ML-r²SCAN predicts that Sr4Er8Al9V2Cu (Pm) has a C66 of 41.2 GPa.